Machine-learning estimates, not calculations

ML-estimated r2SCAN meta-GGA predicts that I migration by the interstitial mechanism in TiO2 (P42/mnm) (rutile, charge +1) has a migration barrier of 1.14 eV.
estimated HSE06 hybrid DFT gives Ru interstitial migration in monoclinic HfO$_{2}$ (q=+1) a migration barrier of 3.19 eV.
ML-predicted HSE06 hybrid DFT gives Ge interstitial migration in diamond-cubic Si (q=+1) a migration barrier of 0.73 eV.
ML-predicted HSE06 hybrid DFT predicts that B interstitial migration in cuprite Cu$_{2}$O (q=+3) has a migration barrier of 0.96 eV.
ML-estimated r2SCAN meta-GGA gives Mn interstitial migration in β-Ga$_{2}$O$_{3}$ (q=0) a migration barrier of 0.12 eV.
ML-predicted HSE06 hybrid DFT predicts that Cr interstitial migration in θ-Al$_{2}$O$_{3}$ (q=+1) has a migration barrier of 0.43 eV.
ML-predicted HSE06 hybrid DFT predicts that diffusion of S-site As via S vacancies in zinc-blende SZn (q=+3) has a migration barrier of 1.76 eV.
ML-predicted r2SCAN meta-GGA predicts that diffusion of Cd-site Sn via Cd vacancies in zinc-blende CdTe (q=0) has a migration barrier of 1.5 eV.
ML-r2SCAN meta-GGA predicts that diffusion of Si-site Na via Si vacancies in 4H-CSi (q=-2) has a migration barrier of 3.75 eV.
estimated r2SCAN meta-GGA predicts that Mg interstitial migration in diamond-cubic C (q=0) has a migration barrier of 1.95 eV.
ML-HSE06 hybrid DFT predicts that Hf interstitial migration in β-N$_{4}$Si$_{3}$ (q=0) has a migration barrier of 0.66 eV.
ML-r2SCAN meta-GGA predicts that diffusion of O-site P via O vacancies in zircon-type HfO$_{4}$Si (q=+1) has a migration barrier of 2.41 eV.
estimated r2SCAN meta-GGA predicts that O interstitial migration in zinc-blende InP (q=-2) has a migration barrier of 1.86 eV.
estimated r2SCAN meta-GGA predicts that Bi interstitial migration in rutile O$_{2}$Sn (q=+5) has a migration barrier of 1.83 eV.
estimated r2SCAN meta-GGA predicts that In interstitial migration in fluorite-type CaF$_{2}$ (q=+3) has a migration barrier of 2.36 eV.
ML-estimated r2SCAN meta-GGA gives W migration by the interstitial mechanism in ZnTe (F-43m) (zinc-blende, charge +1) a migration barrier of 1.12 eV.
ML-predicted r2SCAN meta-GGA predicts that diffusion of Si-site Hf via Si vacancies in C54 Si$_{2}$Ti has a migration barrier of 1.62 eV.
ML-estimated r2SCAN meta-GGA gives Ru interstitial migration in wurtzite GaN (q=+3) a migration barrier of 2.06 eV.
estimated HSE06 hybrid DFT gives Co interstitial migration in bixbyite O$_{3}$Sc$_{2}$ (q=0) a migration barrier of 0.74 eV.
surrogate r2SCAN meta-GGA predicts that Au interstitial migration in bulk 2H-Se$_{2}$W (q=+1) has a migration barrier of 0.71 eV.
ML-predicted HSE06 hybrid DFT gives Cd interstitial migration in tetragonal O$_{2}$Zr (q=0) a migration barrier of 1.27 eV.
ML-predicted r2SCAN meta-GGA predicts that As migration by the interstitial mechanism in GeO2 (P42/mnm) (rutile, charge +1) has a migration barrier of 0.93 eV.
ML-estimated HSE06 hybrid DFT predicts that diffusion of Se-site Br via Se vacancies in zinc-blende SeZn (q=+3) has a migration barrier of 1.51 eV.
estimated r2SCAN meta-GGA gives diffusion of N-site Se via N vacancies in wurtzite AlN (q=+2) a migration barrier of 4.84 eV.